Estimates for ideal, clean interfaces

- HoTe(100)/Mo5Ge3(100) junction: ML-estimated r²SCAN+rVV10 work of separation per unit area 1.76 J m⁻²
- Zr5Si3(10-10)/PtGe2(010) junction: ML-estimated r²SCAN+rVV10 work of separation per unit area 3.12 J m⁻²
- TlInSe2(100)/Ag2BaGeS4(100) junction: ML-estimated r²SCAN+rVV10 work of separation per unit area 0.67 J m⁻²
- CoAl(110) on Ta-ended Ta2N(0001) (ε-Fe2N structure): ML-estimated r²SCAN+rVV10 (remark: this method has passed no lab check, and failed one on pairs that react) interface separation energy 5.04 J m⁻²